Estimates, from a fitted model

# ML-estimated c lattice parameter [Å]; ML-estimated thermal conductivity k [W m⁻¹ K⁻¹]; ML-estimated incompressibility [GPa]; ML-estimated highest zone-center phonon frequency [cm⁻¹]; ML-estimated formation enthalpy [eV/atom]
Rb1.2Cs0.8TeBr6 (No. 128), 11.66, 0.39, 13.6, 202, -1.2
GdSb0.3In2.7Sn7 (No. 167), 15.21, 13, 51, 160, -0.27
Ru2Si2Tm (No. 139), 9.76, 29, 157, 446, -0.9
Au2Hf (No. 139), 9.21, 12, 166, 148, -0.59
Cl5Cs3Fe (No. 140), 12.73, 0.72, 15.8, 265, -2.0
Ga2I3Pb2 (No. 166), 25.27, 0.61, 20.7, 188, -0.45
Au4RbSn6 (No. 187), 8.70, 18, 66, 163, -0.23
Fe4O7Sr (No. 176), 9.25, 5.1, 136, 778, -2.0
Cr3N5Y2 (No. 128), 8.77, 6.9, 192, 631, -1.2
ordered Cd0.5Hg0.5Se2Hf2N2 (No. 82), 8.28, 2.1, 111, 578, -1.3
La3Fe2H3O9 (P63/m), 7.59, 3.3, 117, 1764, -2.5
K6Be4Ge6O19 (R-3), 12.35, 3.1, 63, 972, -2.3
InBi2IO4 (P4/mmm), 9.06, 1.5, 74, 526, -1.4
C2EuF2O2 (No. 161), 10.79, 2.0, 34.4, 1449, -2.2
BiKPd (No. 194), 8.07, 14, 31.2, 183, -0.40
F0.86Y0.14Cu2 (No. 191), 6.59, 26, 114, 396, -1.0
Ca3F6KOs (No. 167), 12.93, 1.6, 62, 505, -3.3
CdCsN (No. 129), 7.51, 2.5, 28.2, 422, 0.05
LaBr0.08I0.92 (No. 194), 13.17, 7.3, 41.8, 146, -1.3
LaSi2W2 (No. 139), 8.49, 14, 147, 429, -0.43
Ti2Ga2Bi2OF2 (I4/mmm), 20.20, 1.6, 61, 535, -1.7
Br8Nb4S9 (No. 107), 9.22, 1.8, 23.0, 487, -0.9
LiMn4O12P3 (No. 122), 9.71, 2.2, 97, 1140, -2.5
WH18C3Se3O18F9 (No. 176), 9.38, 1.0, 14.6, 3014, -1.3
NdO6RhSr3 (No. 167), 11.77, 1.6, 122, 598, -2.8
YFe1.67Mn0.33Si2 (No. 139), 10.70, 9, 128, 421, -0.63
Ca2CoCuN2 (P42/mnm), 8.12, 4.3, 97, 733, -0.66
Zn0.97Co0.03Ga2S4 (No. 82), 10.42, 4.6, 55, 362, -1.0
Br3Cl4CsY3 (No. 159), 12.91, 0.72, 19.5, 289, -2.2
YFe1.91Si2Ni0.09 (No. 139), 11.05, 11, 131, 422, -0.63
Bi2CoCr6 (No. 189), 4.536, 3.4, 106, 296, 0.10
La5Sn3 (No. 130), 8.23, 1.2, 49.1, 147, -0.78